HfSn on c-BN(001) by ML-DFT (r2SCAN) → interfacial energy σ 2.41 J m-2
In₂SrZn (space group #63) by ML-DFT (r2SCAN) → shear modulus G 25.4 GPa
Ge₃Mn₅ (space group #140) by ML-DFT (r2SCAN) → electrical resistivity at 300 K 78 μΩ-cm
Al₃MnTi₄ (space group #123) by ML-DFT (r2SCAN) → shear modulus G 62 GPa
Cs₂F₆LiSc (space group #225), lithium vacancy defect (VLi) by ML-r2SCAN with HSE06 band edges (remark: further charges may be stable) → transition level ε(0/-) measured from the VBM 2.18 eV
Fm-3m Ir(111) on Fm-3m CaF2(110) by ML-r2SCAN+rVV10 with HSE06 band edges (remark: this method failed a lab check) → E_c − E_F at the interface 4.45 eV
In₀.₄₃₇₅Ga₀.₅₆₂₅As/GaAs₀.₆₈₇₅P₀.₃₁₂₅ heterojunction, strained to In₀.₃₇₅Ga₀.₆₂₅As (001) by ML-HSE06 + SOC (remark: this method failed a lab check) → conduction-band edge of GaAs₀.₆₈₇₅P₀.₃₁₂₅ above that of In₀.₄₃₇₅Ga₀.₅₆₂₅As 0.40 eV
Mo3Os on AlSb(110) by ML-r2SCAN with HSE06 band edges (remark: this method failed a lab check) → E_c − E_F at the interface 0.83 eV